Calculated results with some random noise added

Formula  Space group  Case  Method  Remark  Result
baddeleyite-type HfO$_2$  -  Al$_{Hf}$–Mg$_{Hf}$ pair  approximate HSE06  the host may rearrange around Al_Hf–Mg_Hf(-1)  transition level above valence band (-1/-3) 1.47 eV
β-Ga$_2$O$_3$  -  Fe$_{Ga}$–Li$_{i}$ pair  approximate HSE06  -  binding energy (positive if they attract) (Fermi level at mid-gap) -0.03 eV
α-Al$_2$O$_3$  -  Hf$_{Al}$–La$_{Al}$ pair  approximate HSE06  Hf_Al–La_Al(+3) may not be converged  binding energy (positive if they attract) (Fermi level at the valence band's top) 0.07 eV
monoclinic hafnium zirconium oxide (HfZrO$_4$)  Pc, #7  F$_{O}$–W$_{Hf}$ pair, chemically ordered alloy  approximate HSE06  some electrons of F_O–W_Hf(-2) may be the host's own; some electrons of F_O–W_Hf(-5) may be the host's own; F_O–W_Hf(-5) may not be converged  transition level below conduction band (-2/-5) 0.23 eV
4H-SiC  P6$_3$mc, #186  Cl$_{C}$–H$_{i}$ pair  approximate HSE06  -  transition level above valence band (+2/+1) 2.57 eV